# Machine-learning estimates for known or invented materials

[ML-HSE06 + spin-orbit coupling] In0.6875Ga0.3125P/AlAs0.1875Sb0.8125 heterostructure, (001) orientation, at the in-plane lattice constant of InP (remark: this method failed a lab check): hole barrier from the first layer into the second = -0.6 eV
[ML-HSE06 + spin-orbit coupling] Al0.1875Ga0.8125N/In0.0625Al0.9375N heterostructure, (10−10) orientation, at the in-plane lattice constant of AlN (remark: this method failed a lab check): hole barrier from the first layer into the second = 0.6 eV
[ML-HSE06 + spin-orbit coupling] AlAs0.8125Sb0.1875/In0.5625Ga0.4375P on GaP(001) (remark: this method failed a lab check): hole barrier from the first layer into the second = 0.3 eV
[ML-HSE06 + spin-orbit coupling] GaAs0.25Sb0.75/In0.0625Al0.9375As on InP(001) (remark: this method failed a lab check): hole barrier from the first layer into the second = 1.0 eV
[ML-HSE06 + spin-orbit coupling] InAs/Al0.6875Ga0.3125Sb heterostructure, (110) orientation, at the in-plane lattice constant of InAs (remark: this method failed a lab check): hole barrier from the first layer into the second = -0.4 eV
[ML-HSE06 + spin-orbit coupling] GaAs0.125Sb0.875/InP0.6875Sb0.3125 heterostructure, (001) orientation, at the in-plane lattice constant of GaSb (remark: this method failed a lab check): hole barrier from the first layer into the second = 0.4 eV
[ML-HSE06 + spin-orbit coupling] Si0.59375Ge0.40625/Si0.65625Ge0.34375 heterostructure, (001) orientation, at the in-plane lattice constant of Si (remark: this method failed a lab check): hole barrier from the first layer into the second = 0.1 eV
[ML-HSE06 + spin-orbit coupling] Hg0.4375Mg0.5625S/Ge on Hg0.4375Mg0.5625S(110) (remark: this method failed a lab check): hole barrier from the first layer into the second = -1.9 eV